Machine-learning estimates, not calculations

o-hafnium oxide (Pca21), oxygen–beryllium defect pair (O_i–Be_Hf) | ML-predicted HSE06 (remark: shallow levels aren't counted) | (0/-2) thermodynamic transition level below the conduction band edge 4.22 eV
wurtzite BeO (P63mc), Lu on Be's site next to Sr on Be's site | ML-predicted HSE06 | pair binding energy (Fermi energy at the conduction band edge, positive if bound) 0.98 eV
2H-molybdenum disulfide, phosphorus–arsenic defect pair (P_S–As_S) | estimated HSE06 | pair binding energy ((As_S–P_S)^-1 formed from As_S^0 + P_S^-1, positive if bound) 0.18 eV
beta-silicon nitride (P63/m), yttrium–phosphorus defect pair (Y_Si–P_Si) | ML-HSE06 | pair binding energy (neutral defects, positive if bound) 4.89 eV